Machine-learning estimates, not calculations

According to surrogate hybrid DFT (HSE06), a pair made of a phosphorus dopant on an oxygen site and a magnesium dopant on a zinc site in InGaZnO4 (indium gallium zinc oxide) (P2/m, no. 10) (an ordered alloy) (remark: shallow levels aren't counted) has a transition level above valence band (+1/0) of 1.99 eV.